Approximate values from a learned model for materials that may not exist (not simulated directly)

Compound  Space group  System  Theory  Remark  Result
Ba2Sr4At3N3  C2/c  -  ML-r2SCAN  -  bulk modulus 36.6 GPa
β-Ga1.75In0.25O3/β-Ga0.5Al1.5O3 heterostructure on a (001) β-Ga2O3 substrate  -  -  an ML model of a dielectric-dependent hybrid+SOC  this method failed a lab check  hole barrier from the first layer into the second 0.28 eV
SrSe3O8  C2/c  -  ML-r2SCAN  without LO-TO splitting  highest zone-center phonon frequency 918 cm-1
RbScPb  P4/nmm  -  ML-HSE06  -  electronic permittivity 10.3
cubic TiNiSn(100)/1:2 ordered perovskite Ba3MgNb2O9(01-11)  -  -  ML-r²SCAN+rVV10 with HSE06 band edges  -  valence offset (film less substrate) 3.25 eV
Mn3Rh/Al2O3 stack  -  -  ML-r2SCAN  a learned potential made the glass; this method failed a lab check  effective work function 4.47 eV
BeSn/ZrO2 stack, interfacial oxygen 4.5 nm⁻²  -  -  ML-r2SCAN  a learned potential made the glass; this method failed a lab check  effective work function 3.81 eV
Hf3Zn27Ga4Fe2  P4/mmm  -  ML-r2SCAN  -  plasma frequency 3.37 eV
a-Hf0.62Al0.3Zr0.08O1.85  -  -  ML-r²SCAN+rVV10  a learned potential made the glass  density 7.70 g/cm³
Co3Cs  Pm-3m  (1 1 1) slab  ML-RPBE  -  adsorption energy of S by RPBE -1.91 eV
VN(100) contact to 1L-PdS2  -  -  ML-r²SCAN+rVV10 with HSE06 band edges  this method failed a lab check  electron barrier 0.43 eV
Sc6Pd5Ge  P2/m  -  ML-r2SCAN  -  formation energy -0.87 eV/atom
Ba5ZnS6  C2/m  Zn on the S site (Zn_{S})  ML-DD-RSH-CAM  further charges may be stable  transition level above valence band (+1/0) 2.87 eV
MgMnSc6S12  C2/m  -  ML-HSE06  -  predicted band gap 0.96 eV
Sc2CrRh  Fm-3m  (331) surface  ML-r²SCAN+rVV10  -  work function 3.56 eV
amorphous Pb61Ge39 oxide  -  -  ML-r²SCAN+rVV10  a learned potential made the glass  formation energy -1.54 eV/atom